Surrogate-model predictions

* 4H-SiC (P63mc), Zn_C–C_i center: ML-estimated HSE06 (remark: shallow levels aren't counted) (2+/3+) CTL above the VBM 0.19 eV
* zinc-blende BAs, Sn_B–K_i center: ML-predicted HSE06 (remark: shallow levels aren't counted) (0/2+) CTL above the VBM 1.69 eV
* 2H-AlN, Ga_Al–Ta_Al center: ML-predicted HSE06 (remark: shallow levels aren't counted) (1-/0) CTL above the VBM 5.37 eV
* α-quartz SiO2, C_O–O_Si center: estimated HSE06 (remark: shallow levels aren't counted) (2-/1-) CTL above the VBM 6.2 eV
* HfSiO4 (I41/amd), Be_Si–Hf_Si center: estimated HSE06 (remark: shallow levels aren't counted) (0/1+) CTL above the VBM 0.84 eV
* zinc-blende GaP, In_Ga–O_P center: ML-HSE06 (remark: shallow levels aren't counted) (1-/1+) CTL above the VBM 1.3 eV
* beta-Ga2O3 (C2/m), Cl on O's site next to Cu on Ga's site: ML-HSE06 (remark: shallow levels aren't counted) (1+/2+) CTL above the VBM 0.22 eV
* cubic Sc2O3 (Ia-3), C_O–F_O center: estimated HSE06 (remark: shallow levels aren't counted) (5+/7+) CTL above the VBM 1.92 eV
* monoclinic ZrO2 (P21/c), Cd on Zr's site next to Ge on Zr's site: ML-HSE06 (remark: shallow levels aren't counted) (0/1+) CTL above the VBM 0.56 eV
* Si2N2O (Cmc21), C on N's site next to interstitial Cl: estimated HSE06 (remark: shallow levels aren't counted) (0/1+) CTL above the VBM 1.4 eV
* HfO2 (Pca21), C on O's site next to interstitial Cr: ML-predicted HSE06 (remark: shallow levels aren't counted) (4-/3-) CTL above the VBM 5.68 eV
* rutile GeO2 (P42/mnm), N on O's site next to W on Ge's site: ML-HSE06 (remark: shallow levels aren't counted) (1+/2+) CTL above the VBM 0.52 eV
* molybdenite (MoS2) (P63/mmc), Si_Mo–Co_i center: ML-predicted HSE06 (remark: shallow levels aren't counted) (1-/0) CTL above the VBM 0.29 eV
* theta-Al2O3, Ga_O–Li_i center: ML-HSE06 (remark: shallow levels aren't counted) (1+/2+) CTL above the VBM 2.79 eV
* B3 AlAs, Lu_Al–V_As center: estimated HSE06 (remark: shallow levels aren't counted) (1-/0) CTL above the VBM 1.3 eV
* HfZrO4 (Pc), Li on Zr's site next to Mg on Hf's site, an ordered alloy: ML-predicted HSE06 (remark: shallow levels aren't counted) (1-/0) CTL above the VBM 1.16 eV
* InGaZnO4 (P2/m), Mg_In–W_Ga center, chemically ordered alloy: ML-predicted HSE06 (remark: shallow levels aren't counted) (0/1+) CTL above the VBM 2.87 eV
* wurtzite ZnO (P63mc), Fe on Zn's site next to Mo on Zn's site: surrogate HSE06 (remark: shallow levels aren't counted) (2+/3+) CTL above the VBM 0.96 eV
* diamond (C), vacancy paired with a vanadium interstitial: ML-estimated HSE06 (remark: shallow levels aren't counted) (1+/2+) CTL above the VBM 0.37 eV
* cubic Y2O3, Co_i–Cu_i center: estimated HSE06 (remark: shallow levels aren't counted) (3+/4+) CTL above the VBM 1.48 eV
* alpha-Ge, Zn_Ge–O_i center: ML-estimated HSE06 (remark: shallow levels aren't counted) (2-/1-) CTL above the VBM 0.1 eV
* h-BN (P63/mmc), Cl_N–O_N center: ML-predicted HSE06 (remark: shallow levels aren't counted) (1-/0) CTL above the VBM 4.6 eV
* zinc-blende ZnS (F-43m), Be_i–Na_i center: estimated HSE06 (remark: shallow levels aren't counted) (1+/3+) CTL above the VBM 1.97 eV
* MgO (Fm-3m), Hf on Mg's site next to Sc on Mg's site: ML-HSE06 (remark: shallow levels aren't counted) (0/1+) CTL above the VBM 6.04 eV
* alpha-GaN, Cd_Ga–K_i center: surrogate HSE06 (remark: shallow levels aren't counted) (0/1+) CTL above the VBM 0.05 eV
* rutile SnO2, S_O–Zr_Sn center: surrogate HSE06 (remark: shallow levels aren't counted) (4+/6+) CTL above the VBM 0.63 eV
* tetragonal SrTiO3, Fe_Sr–Ga_Ti center: ML-estimated HSE06 (remark: shallow levels aren't counted) (1+/2+) CTL above the VBM 0.34 eV
* zinc-blende Si0.5Ge0.5 (F-43m), Ga_Si–Pd_Si center, chemically ordered alloy: estimated HSE06 (remark: shallow levels aren't counted) (2-/1-) CTL above the VBM 0.76 eV
* cuprite (Cu2O), Cd_Cu–H_i center: ML-estimated HSE06 (remark: shallow levels aren't counted) (0/1+) CTL above the VBM 0.74 eV
* diamond cubic Si (Fd-3m), Ag_Si–S_Si center: estimated HSE06 (remark: shallow levels aren't counted) (1+/2+) CTL above the VBM 0.02 eV
* cubic In2O3, Li_In–V_In center: ML-estimated HSE06 (remark: shallow levels aren't counted) (0/1+) CTL above the VBM 0.87 eV
* beta-Si3N4 (P63/m), Te on N's site next to interstitial Si: ML-predicted HSE06 (remark: shallow levels aren't counted) (1-/0) CTL above the VBM 3.84 eV